At the ML-r2SCAN level, a NbCr2 contact to N-terminated diamond(111) shows an interface energy per unit area of 3.16 J/m².
According to ML-r2SCAN, NiSi2 on GaP(110) has an interface energy per unit area of 0.89 J/m².
According to ML-r2SCAN, a ScAg4 contact to H-terminated diamond(110) has an interface energy per unit area of 0.08 J/m².
According to ML-r2SCAN, a C49-TiSi2 contact to β-Ga2O3(-201) has an interface energy per unit area of -1.79 J/m².
According to ML-r2SCAN, an ErPt2 contact to Ga2AsSb(110) has an interface energy per unit area of 0.36 J/m².
At the ML-r2SCAN level, a Zr6FeAl2 contact to GaAs(001) shows an interface energy per unit area of -0.54 J/m².
According to ML-r2SCAN, a HfNi2Si2 contact to Si(111), with interfacial Pd has an interface energy per unit area of 0.70 J/m².
According to ML-r2SCAN, a CuGa2 contact to CdS(10-10) has an interface energy per unit area of 0.50 J/m².
At the ML-r2SCAN level, a Ni contact to 6H-SiC(0001) shows an interface energy per unit area of 1.02 J/m².
According to ML-r2SCAN, a PdSb2 contact to InAlAs2(001) has an interface energy per unit area of 0.87 J/m².
According to ML-r2SCAN, a Pd2Ge contact to InGaP2(110) has an interface energy per unit area of 0.74 J/m².
At the ML-r2SCAN level, a Cr3Si contact to CdSe(10-10) shows an interface energy per unit area of 1.89 J/m².
According to ML-r2SCAN, ScSi on GaSb(110) has an interface energy per unit area of 0.36 J/m².
At the ML-r2SCAN level, an YB12 contact to Ge(111) shows an interface energy per unit area of 1.47 J/m².
According to ML-r2SCAN, an YPb3 contact to AlGaN2(0001) has an interface energy per unit area of 0.56 J/m².
At the ML-r2SCAN level, a VB2 contact to Si(110), with interfacial Li shows an interface energy per unit area of 1.11 J/m².
At the ML-r2SCAN level, a TiRu contact to AlP(001) shows an interface energy per unit area of 1.24 J/m².
According to ML-r2SCAN, a ZrC contact to H-terminated diamond(001) has an interface energy per unit area of 2.10 J/m².
According to ML-r2SCAN, Nb3Au2 on ZnO(000-1) has an interface energy per unit area of -0.83 J/m².
At the ML-r2SCAN level, a Ta3Sn contact to 4H-SiC(000-1) shows an interface energy per unit area of 1.49 J/m².
According to ML-r2SCAN, a Cr3Ge contact to InGaAs2(001) has an interface energy per unit area of 1.66 J/m².
According to ML-r2SCAN, a ZrGe2 contact to ZnO(10-10) has an interface energy per unit area of -1.46 J/m².
At the ML-r2SCAN level, a Lu3Si5 contact to Cd2SeTe(001) shows an interface energy per unit area of -0.30 J/m².
According to ML-r2SCAN, a Zr5Si3 contact to AlP(110) has an interface energy per unit area of 0.65 J/m².
At the ML-r2SCAN level, a W5Si3 contact to AlGaSb2(110) shows an interface energy per unit area of 1.44 J/m².
At the ML-r2SCAN level, a Pt2Ge contact to GaP(001) shows an interface energy per unit area of 0.42 J/m².
According to ML-r2SCAN, Sc5Sn3 on SiGe(001) has an interface energy per unit area of 0.01 J/m².
At the ML-r2SCAN level, an Al contact to N-terminated diamond(111) shows an interface energy per unit area of 3.48 J/m².
At the ML-r2SCAN level, a Ti2Ga3 contact to GaSb(110) shows an interface energy per unit area of 0.99 J/m².
At the ML-r2SCAN level, Gd3Si5 on AlGaN2(10-10) shows an interface energy per unit area of 0.59 J/m².
According to ML-r2SCAN, a Mg contact to Ga2AsSb(001) has an interface energy per unit area of -0.16 J/m².
According to ML-r2SCAN, an Au2Pb contact to Ga2AsSb(110) has an interface energy per unit area of 0.34 J/m².